Estimates, from a fitted model

# ML-estimated Young's modulus [GPa]; ML-estimated atomic volume [Å³/atom]; ML-estimated formation enthalpy per atom [eV atom⁻¹]; ML-estimated polycrystalline bulk modulus [GPa]; ML-estimated melting temperature [kelvins]
Cr-Zr-Cu compound CrZrCu₂ = 131 14.80 -0.07 120 1339
Gd-Pd compound GdPd₅ = 150 17.11 -0.50 150 1923
Pd-Ti-V compound PdTiV = 155 15.04 -0.32 160 1554
YRu1.8Rh1.2C0.444 = 193 15.34 -0.41 200 1818
Cr-Rh-Ni compound CrRhNi = 251 12.54 -0.07 200 1642
Nb0.6P0.4N0.98 = 357 11.49 -0.84 230 1885
Ag3Os = 131 16.21 0.38 150 1360
Ca₈Ga₉.₄₄Si₂₇Sn₉.₅₆ = 90 21.7 -0.21 66 931
TiP₂Si₂Zn = 167 16.84 -0.52 100 1391
Y6MgIr7Mn2Ge4 = 159 18.50 -0.79 140 1739
Fe-Ni compound Fe₃.₄₂Ni₀.₅₈ = 180 11.90 0.00 150 1582
B₂S = 279 10.70 -0.43 130 1909
tetragonal copper silicide CuSi₂ (I4/mcm) = 136 15.17 0.01 120 1019
NaSrV3O9 = 64 14.54 -2.59 49 1170
Ba-Tc-Pd-W compound Ba₂Tc₃Pd₄W₃ = 114 18.89 -0.07 120 1646
TaPd4 (C2/m) = 228 14.86 -0.38 210 1794
Ag5Si3 = 100 16.61 0.08 100 985
PNbB₂O₈ = 118 11.94 -2.67 57 1279
hexagonal manganese aluminum carbide Mn₂AlC (P6₃/mmc) = 227 11.30 -0.19 140 1634
Ti0.09Zr0.27Ta0.43Cr0.21C = 446 11.01 -0.74 270 2997
Pr₂Co₃As₇Ru₉ = 202 15.26 -0.49 160 1645
Mo0.89W0.11C = 576 10.33 -0.23 360 2879
tetragonal In-Pd compound In₂Pd (I4/mmm) = 81 20.8 -0.48 90 1043
CeNbTaTiVC₅ = 366 11.81 -0.69 220 2638